Surrogate-model predictions

At the ML-predicted HSE06 level, migration of the As_Si–V_Si pair in 4H-SiC (+2 charge state) shows a migration barrier of 6.56 eV. At the ML-estimated HSE06 level, a pair made of a Te atom occupying an O lattice site and interstitial H in zincite (ZnO) shows a binding energy (positive if they attract) (between neutral defects) of 0.17 eV. At the ML-estimated HSE06 level, Te on O's site next to a vacancy of Hf in monoclinic HfO2 in P21/c (remark: shallow levels aren't counted) shows a transition level above valence band (+4/+2) of 1.59 eV. According to ML-predicted HSE06, P on O's site next to interstitial Cl in monoclinic ZrO2 in P21/c (remark: shallow levels aren't counted) has a transition level below conduction band (+6/+5) of 3.49 eV. According to ML-estimated HSE06, a pair made of a Sn atom occupying an Al lattice site and a Ti atom occupying an Al lattice site in w-AlN has a binding energy (positive if they attract) (between neutral defects) of 0.66 eV. According to ML-HSE06, a pair made of a P atom occupying a N lattice site and a Ta atom occupying a Si lattice site in beta-Si3N4 has a binding energy (positive if they attract) (P_N(-2) + Ta_Si(-1) → P_N–Ta_Si(-3)) of 0.84 eV. At the estimated HSE06 level, Ga on In's site next to interstitial Ni in bixbyite In2O3 in Ia-3 (remark: shallow levels aren't counted) shows a transition level above valence band (+1/0) of 2.46 eV. According to ML-predicted HSE06, the Ba–vacancy pair in diamond (C) (remark: shallow levels aren't counted) has a transition level above valence band (-2/-3) of 4.44 eV. At the ML-predicted HSE06 level, interstitial Be next to interstitial H in HfZrO4 in Pc (an ordered alloy) shows a binding energy (positive if they attract) (Be_i(-2) + H_i(-1) → Be_i–H_i(-3)) of 0.38 eV. At the ML-estimated HSE06 level, F on O's site next to interstitial Ni in alpha-Al2O3 in R-3c shows a binding energy (positive if they attract) (between neutral defects) of 1.45 eV. At the ML-predicted HSE06 level, Ge on B's site next to interstitial Ni in h-BN in P63/mmc (remark: shallow levels aren't counted) shows a transition level above valence band (+1/0) of 2.85 eV. At the ML-HSE06 level, a pair made of a substitutional Ag impurity and interstitial Li in diamond cubic Si in Fd-3m (remark: shallow levels aren't counted) shows a transition level below conduction band (0/-1) of 0.37 eV.